Rough figures, taken from calculations and perturbed at random

Calculations on the W_Hf substitutional defect and a single Si atom replacing Hf side by side in HfZrO4 (Pc) (an ordered alloy) with approximate HSE06 yield a location of ε(0/-1) above the valence band edge of 4.4 eV.
With approximate HSE06, we obtain for a single N vacancy and Si substituting for Al side by side in wurtzite AlN an association energy for Si_Al(+1) + v_N(+1) → Si_Al–v_N(+2) of -1.23 eV.
With approximate HSE06, we obtain for Sc substituting for Hf and one Ti atom in place of a host Hf atom on neighbouring sites in polar orthorhombic HfO2 (remark: some electrons of Sc_Hf–Ti_Hf(-6) may be the host's own; Sc_Hf–Ti_Hf(-6) may not be converged) a -3/-6 level relative to the VBM of 5.89 eV.
With approximate HSE06, we obtain for the Y_Al-V_Al pair in α-Al2O3 (R-3c) (remark: Y_Al–v_Al can rearrange into a lower defect; v_Al can rearrange into a lower defect) a binding energy when E_F lies at the conduction band's bottom of 0.61 eV.